* CaAu<sub>2</sub>Zn<sub>3</sub> (P6/mmm, hexagonal): ML-DFT (r2SCAN) predicted band gap with spin-orbit coupling 0.00 eV
* SnZrAg<sub>2</sub> (P4/mmm, tetragonal): ML-DFT (r2SCAN) least unscreened plasma energy over polarisations 3.47 eV